These notes report only estimates from a machine-learned model of what the named methods would give, not calculations or measurements. Some random noise has been added.

Next is a complex of a single Zn interstitial and As at a site normally held by Si at nearest-neighbour separation in SiGe, ordered as zinc blende (the real alloy is random), where estimated HSE06 puts the binding energy (energy released when two neutral defects form a neutral pair) at 0.6 eV.
With exchange and correlation described by estimated HSE06, the defect binding energy (pair and separate parts all uncharged, positive means bound) for a single Fe interstitial directly beside the C-on-Ge substitution in SiGe, ordered as zinc blende (the real alloy is random) is 0.70 eV.
The estimated HSE06 neutral complex binding energy for the first-neighbour pair formed by H on the Ge sublattice and the Ta_Ge substitutional defect in germanium is 2.5 eV.
Question: For a single Y atom replacing Ge immediately neighbouring substitutional Hf on the Ge site in SiGe, ordered as zinc blende (the real alloy is random) (remark: all defects neutral), what is the pair binding energy in estimated HSE06? Answer: 1.9 eV.
At the estimated HSE06 level, the binding energy (separated minus paired, all defects neutral) for Ge containing a single Ni interstitial and interstitial Mn as nearest neighbours is about 0.9 eV.
If estimated HSE06 is used for one Ta atom in place of a host Si atom directly beside La on the Si sublattice in Si (Fd-3m), the resulting binding energy (neutral pair relative to its separate neutral parts, positive if bound) is 3.8 eV.
For a defect pair in silicon with one Sb atom in place of a host Si atom next to an extra Co atom between lattice sites, the binding energy (neutral pair relative to its separate neutral parts, positive if bound) expected from estimated HSE06 is 0.4 eV.
The estimated HSE06 neutral binding energy (referenced to the two isolated neutral defects, positive if pairing is favoured) for a complex of an interstitial W atom and the Co_i defect at nearest-neighbour separation in Ge (Fd-3m) is 1.0 eV.
The predicted binding energy of the added interstitial for an interstitial vanadium atom added to a vacancy whose nearest neighbours include one Te in Si (remark: all defects neutral), using estimated HSE06, is 3.01 eV.
When one Cu atom in an interstitial position trapped by the vacancy-dopant cluster Sb2V in Ge (remark: all defects neutral) is treated with estimated HSE06, the incremental interstitial binding energy is 2.79 eV.
Entry for a pair of adjacent defects in silicon comprising In at a site normally held by Si and substitutional Pt on the Si site (remark: all defects neutral): estimated HSE06 defect-pair binding energy = 0.8 eV.
This section concerns the As_Ge substitutional defect and an interstitial Fe atom in adjacent positions in the SiGe (F-43m) lattice, whose neutral-pair binding energy in estimated HSE06 is about -0.03 eV.
In the case of one Ni atom in place of a host Si atom next to Zr on the Si sublattice in SiGe, ordered as zinc blende (the real alloy is random), the binding energy (energy released when two neutral defects form a neutral pair) from estimated HSE06 is 1.0 eV.
The entry for a single O interstitial and Se on the Ge sublattice in adjacent positions in the Ge lattice records the estimated HSE06 complex binding energy (sum of the two neutral formation energies minus that of the neutral pair) as 0.67 eV.
The estimated HSE06 result for the pair dissociation energy (energy needed to split the neutral pair into isolated neutral defects) of substitutional W on the Ge site next to the Co-on-Si substitution in SiGe (F-43m) is about 1.4 eV.
[estimated HSE06] The neutral-interstitial binding energy for the defect in silicon made by adding one Hf atom in an interstitial position to a complex of one vacancy and two Se on adjoining lattice sites is about 2.5 eV.
For Pt at an interstitial site bound to a vacant site bordered by four Be in substitutional positions in germanium, the trap binding energy (last interstitial only, all species neutral, positive if trapped) at the estimated HSE06 level of theory is 3.1 eV.
